ML estimates

We ran ML-DFT-r2SCAN on Ta6BiSb (Pm-3) and found that its formation energy is -0.01 eV atom⁻¹.
We ran ML-r2SCAN+rVV10 on cubic RbCl (100)/cubic TaN (100) (remark: this method failed a lab check) and found that its work of separation W<sub>sep</sub> is 0.42 J m⁻².
When amorphous Si70La20Zr10 oxynitride with 35% N is calculated with ML-r2SCAN+rVV10 (remark: a learned potential made the glass), the mass density ρ<sub>m</sub> is 3.90 g cm⁻³.
When the (110) face of SnMgTiS<sub>4</sub> (Pnma) is calculated with ML-r2SCAN+rVV10, the specific surface energy is 0.49 J m⁻².
We ran ML-DFT-r2SCAN on non-crystalline In<sub>0.26</sub>Ge<sub>0.39</sub>S<sub>0.35</sub> (remark: a learned potential made the glass) and found that its total dielectric constant (electronic + ionic) is 26.9.
We ran ML-r2SCAN+rVV10 on a learned potential's paths on O vacancy hopping in SnGeO (Ama2) (path: the easiest) and found that its diffusion barrier is 0.77 eV.
When ScRh3 on AlN(10-10) is calculated with ML-r2SCAN with HSE06 band edges (remark: this method failed a lab check), the n-type barrier height is 2.80 eV.
When trigonal SnS<sub>2</sub> (0001)/rhombohedral GeTe (11-20) is calculated with ML-r2SCAN+rVV10 (remark: this method failed a lab check), the work of separation W<sub>sep</sub> is 0.24 J m⁻².
When the (10-12) surface of Na2S2 (P63/mmc) is calculated with ML-r2SCAN+rVV10, the specific surface energy is 0.52 J m⁻².
We ran ML-DFT-r2SCAN on Ce3Hf6Ir6Pt4 (P63/mmc) and found that its bulk modulus K is 166 GPa.
We ran ML-HSEsol on Hg<sub>16</sub>Mg<sub>15</sub>LaTe<sub>32</sub> (F222) and found that its predicted VBM–CBM gap is 0.04 eV.
We ran ML-r2SCAN+D3 on non-crystalline Si<sub>0.06</sub>Sb<sub>0.12</sub>Se<sub>0.82</sub> (remark: a learned potential made the glass) and found that its predicted band gap (tail states excluded) is 1.38 eV.
When AlCu<sub>4</sub>Ta (I4/mmm) is calculated with ML-DFT-r2SCAN, the bulk modulus K is 172 GPa.
When a vacancy on the Ac sublattice (VAc) in Cu<sub>3</sub>Th<sub>2</sub>Hf<sub>4</sub>La<sub>2</sub>AcN<sub>12</sub> (Pc) is calculated with ML-r2SCAN with HSE06 band edges (remark: further charges may be stable), the transition level ε(+1/0) measured from the VBM is 0.27 eV.
When Mo<sub>5</sub>Si<sub>3</sub> on SiGe (100) is calculated with ML-r2SCAN with HSE06 band edges (remark: this method failed a lab check), the n-type barrier height is 0.72 eV.
We ran ML-r2SCAN+rVV10 on the (114) face of XeF<sub>7</sub>I (I4/m) and found that its specific surface energy is 0.17 J m⁻².